hexagonal MnCoGe (manganese cobalt germanide) (#194), (0001)-oriented surface; ML-RPBE; E_ad of N using RPBE 0.2 eV
Hg8Zn3TcTe12 (P1); ML-r2SCAN+rVV10; G-modulus 15 GPa